Estimated by a model fitted to DFT

| Crystal | Symmetry | Case | Functional | Remark | Result |
|---|---|---|---|---|---|
| cubic BAs | - | one Sr atom in place of a host B atom in the first coordination shell of Zr occupying one B site | ML-HSE06 | - | energy gain upon Sr_B(+1) + Zr_B(+1) → Sr_B–Zr_B(+2) 0.15 eV |
| bixbyite In2O3 | - | Te_int carrying total charge +6 | ML-predicted HSE06 | - | hopping barrier for long-range diffusion 2.14 eV |
| 4H-SiC | P63mc | Pt_C-Sc_C pair | ML-predicted HSE06 | shallow levels aren't counted | thermodynamic +1/0 level above the valence band 1.5 eV |
| diamond cubic Si | - | Cu_i-Si_i complex | ML-estimated HSE06 | - | pair binding energy for a Fermi level at the valence band's top -0.34 eV |
| monoclinic HfO2 | P21/c | Cu at an interstitial site immediately neighbouring a single W atom replacing Hf | ML-estimated HSE06 | shallow levels aren't counted | distance of the 0/-1 level below the conduction band 0.83 eV |
| bulk 2H-WS2 | - | Sr_W substitution paired with a Ti atom occupying a W site | ML-predicted HSE06 | shallow levels aren't counted | transition level above valence band (-1/-2) 0.85 eV |
| alpha-GaN | - | F at a site normally held by N as a nearest neighbour of interstitial Ga | ML-estimated HSE06 | - | reaction energy gain for F_N(+2) + Ga_i(+1) → F_N–Ga_i(+3) 0.29 eV |
| β-Ga2O3 | - | nearest-neighbour configuration of one Sc atom in place of a host Ga atom and the Ga interstitial | surrogate HSE06 | - | binding energy for Sc_Ga(0) + Ga_i(+3) → Sc_Ga–Ga_i(+3) 0.37 eV |